Surrogate-model predictions

formula & symmetry & system & theory & binding energy (positive if they attract) (Hf_In(+1) + Te_O(+4) → Hf_In–Te_O(+5)) [eV] \\
\hline
bixbyite In2O3 & Ia-3, #206 & nearest-neighbor Te_O–Hf_In pair & surrogate HSE06 & -1.16 \\